Properties predicted by machine learning for possibly hypothetical materials:

crystal & symmetry & system & functional & remark & result \\
\hline
glassy Sn-Al-Ga-O (cation ratio Sn:Al:Ga = 56:29:15) & - & - & ML-r2SCAN+rVV10 & a learned potential made the glass & formation energy -2.15 eV/atom \\
MgGeO3 (magnesium metagermanate) & C2/c & (001) surface, from the bulk band edges & ML-HSE06 & - & ionization energy 8.05 eV \\
Fr4Pa3O10 & I4/mmm & (001) surface & ML-r2SCAN & - & adsorption energy of H2O by r2SCAN -0.81 eV \\
glassy W19.6Si8O68.1N4.3 & - & - & ML-r2SCAN with HSE06's shift & a learned potential made the glass; this method failed a lab check & predicted Tauc gap 3.89 eV \\
H10B2N2 & Pc & - & ML-HSE06 & - & predicted band gap 7.54 eV \\
Mo6IrGe & Pm-3 & Ir_Ge + Ge_Ir antisite pair, charge: 0 & ML-r2SCAN & - & energy to exchange two nearby atoms 0.52 eV \\
CoTaTe6 & Cmce & - & ML-r2SCAN & - & formation energy -0.22 eV/atom \\
AcTl3 & Pm-3m & - & ML-r2SCAN & - & plasma frequency 6.09 eV \\